The standard ML-estimated bulk modulus of V0.99P0.01O2 is 189 GPa.

The standard ML-estimated bulk modulus of Yb3IO4 is 58 GPa.

The standard ML-estimated bulk modulus of Hg0.25Sn0.75Br2 is 21.1 GPa.

The standard ML-estimated bulk modulus of Ba5Y6O14 is 96 GPa.

The standard ML-estimated bulk modulus of Na1.39K0.61MgC2O6 is 66 GPa.

The standard ML-estimated bulk modulus of Tl4C60 is 93 GPa.

The standard ML-estimated bulk modulus of YTb3O9 is 139 GPa.

The standard ML-estimated bulk modulus of Nb0.7Mo0.3 is 183 GPa.

The standard ML-estimated bulk modulus of TmH3 [P-3c1] is 89 GPa.

The standard ML-estimated bulk modulus of Gd6F13 [C2/c, no. 15] is 82 GPa.

The standard ML-estimated bulk modulus of Ag3Al is 107 GPa.

The standard ML-estimated bulk modulus of EuCo0.96Cu0.04Ge3 is 84 GPa.